{"formula": "Be6Hg3Pb3Se10S2", "sg": "C2221", "case": "at 300 K", "xc": "ML-r²SCAN", "lattice thermal conductivity [W/(m K)]": 0.7}
{"formula": "hexagonal Cu1 Pt1 Ti1", "sg": "P6₃/mmc", "xc": "ML-r²SCAN", "Debye temperature [K]": 309}
{"formula": "GaInSb2", "sg": "P-4m2", "xc": "an ML model of an independent-particle absorption spectrum (r²SCAN, shifted to HSE06's gap)", "refractive index at 589 nm": 4.6}
{"formula": "rhombohedral Ga8 Ti1 Zn6", "sg": "R-3", "xc": "ML-r²SCAN", "permittivity at 633 nm (ε1)": -19}